Machine-learning estimates, not calculations

{"compound": "α-Al2O3", "space_group": "R-3c, No. 167", "system": "pair made of a N dopant on an O site and a Se dopant on an O site", "method": "surrogate HSE06", "binding energy for N_O³⁺ + Se_O²⁺ -> (N_O-Se_O)⁵⁺ (positive = bound) [eV]": -0.27}
{"compound": "HfO2", "space_group": "Pca21, No. 29", "system": "pair made of a N dopant on an O site and Fe at an interstitial site", "method": "ML-HSE06", "binding energy for N_O³⁺ + Fe_i³⁺ -> (N_O-Fe_i)⁶⁺ (positive = bound) [eV]": -0.94}